Rough figures, taken from calculations and perturbed at random.

For the Ni(Ir) alloy at 900 K, the grain-boundary segregation free energy ΔG_seg at the approximate DFT-r2SCAN level of theory is about -0.3 eV.
Using approximate DFT-r2SCAN, we find that the grain-boundary segregation free energy ΔG_seg for the Au(Se) alloy at 850 K is -0.3 eV.
The grain-boundary segregation free energy ΔG_seg for the Pd(Zr) alloy at 850 K, according to approximate DFT-r2SCAN, is -0.1 eV.
Evaluating the grain-boundary segregation free energy ΔG_seg for the Ag(Te) alloy at 800 K with approximate DFT-r2SCAN gives -0.49 eV.
The approximate DFT-r2SCAN value of the grain-boundary segregation free energy ΔG_seg for the Ta(K) alloy at 800 K is -1.96 eV.
With exchange and correlation described by approximate DFT-r2SCAN, the grain-boundary segregation free energy ΔG_seg for Au in Rh at 600 K is -0.4 eV.
Applied to the Ag(Te) alloy at 800 K, approximate DFT-r2SCAN gives the grain-boundary segregation free energy ΔG_seg as about -0.33 eV.
